Machine-learning estimates, not calculations

- HfO2 in #29, complex of vanadium at an interstitial site and N replacing O: ML-HSE06 hybrid DFT complex binding energy (isolated defects minus complex) for neutral pair from neutral constituents 3 eV